Estimates for ideal, clean interfaces

crystal	theory	remark	interfacial work of separation [J/m²]
P6/mmm YB2(10-11) on Pm-3m CoGa(110)	estimated r2SCAN+rVV10	-	2.58
P63/mmc Dy(10-10) on F-43m BeSe(100)	estimated r2SCAN+rVV10	this method failed a lab check: work of separation	2.01
Fm-3m Ni (111) with an I4/mcm Zr2Ni (211) overlayer	estimated r2SCAN+rVV10	-	4.54
R-3 NaBiO3 (0001) with a Pm-3m NbIr3 (111) overlayer	estimated r2SCAN+rVV10	this method failed a lab check: work of separation	3.97
MgAl2O4 (001) (spinel structure)–Sn (100) interface	estimated r2SCAN+rVV10	this method failed a lab check: a work of adhesion's change between two substrates	0.46
C2/m Pt3Si(11-1) on Pm-3m LaCd(110)	estimated r2SCAN+rVV10	-	3.4
Si2N2O (010) (sinoite structure)–Be (0001) interface	estimated r2SCAN+rVV10	this method failed its lab check	1.88
Fm-3m ScB12(110) on P42/mnm IrO2(100)	estimated r2SCAN+rVV10	-	4.32